Estimates, from a fitted model

Columns: ML-estimated electrical resistivity [μΩ cm]; ML-estimated Debye temperature Θ_D [K]
Pt(BC)2, 56 501
Lu2NiC4, 106 434
Sc2GeC, 43.8 492
Ca4Al3, 43.6 355
PrVSb3, 101 215
NdNi4As12, 141 345
Sr2Re2O7, 107 431
MgPdPt, 13.2 268